Approximate values from a learned model (not first-principles results).

We ran ML-r2SCAN on the interface between PtSn$_2$ and ZnS(110) and found that its interfacial energy is 0.94 J/m².
We ran ML-r2SCAN on ErPt3 on Si(001), with segregated Zn and found that its interfacial energy is -0.15 J/m².
We ran ML-r2SCAN on the interface between AgZn and CdZnTe$_2$(001) and found that its interfacial energy is 0.64 J/m².
We ran ML-r2SCAN on the interface between V$_3$Ir and GaN(10-10) and found that its interfacial energy is 1.96 J/m².